Estimated by a model fitted to DFT

P4/mmm TiAl (001) on top of F-43m BAs (111)B by ML-r2SCAN+rVV10 (remark: this method failed a lab check: work of separation) → ideal work of separation 3.9 J m⁻²
P-3m1 TiTe2 (0001) on top of Fddd RuAl2 (111) by ML-r2SCAN+rVV10 (remark: this method failed a lab check: work of separation) → ideal work of separation 0.92 J m⁻²
P4_2/mnm CrO2 (100) on top of Pm-3m RuAl (100) by ML-r2SCAN+rVV10 → ideal work of separation 3.19 J m⁻²
I4_1/a ZrGeO4 (001) on top of Fm-3m ScN (100) by ML-r2SCAN+rVV10 → ideal work of separation 1.44 J m⁻²
P6_3/mmc NbSe2 (0001) on top of P6_3/mmc Sr (0001) by ML-r2SCAN+rVV10 → ideal work of separation 2.18 J m⁻²
I41/amd Sn(110) on Cmcm HfTe5(010) by ML-r2SCAN+rVV10 → ideal work of separation 0.36 J m⁻²
4H SiC (0001)A on top of Fm-3m SnF3 (111) by ML-r2SCAN+rVV10 → ideal work of separation 2.58 J m⁻²
P6_3/mmc Dy (10-10) on top of P4/nmm ZrSiS (001) by ML-r2SCAN+rVV10 → ideal work of separation 2.04 J m⁻²
Pm-3m ScF3 (110) on top of Pmc2_1 AlInN2 (100) [wurtzite (11-20)] by ML-r2SCAN+rVV10 → ideal work of separation 1.9 J m⁻²
I4/mmm OsAl2 (001) on top of Pa-3 RuTe2 (110) by ML-r2SCAN+rVV10 → ideal work of separation 2.01 J m⁻²
P6_3/mmc CuS (0001) on top of P6/mmm LaCu2 (0001) by ML-r2SCAN+rVV10 → ideal work of separation 3.76 J m⁻²
Cmcm ScGe (111) on top of Fd-3m C (111) by ML-r2SCAN+rVV10 (remark: this method failed a lab check: work of separation) → ideal work of separation 4.22 J m⁻²